# Predictions of a model fitted to DFT for possibly hypothetical materials

zinc(0001)/sodium oxide (111) stack by ML-r2SCAN+rVV10 with HSE06 band edges → n-type Schottky barrier 1.7 eV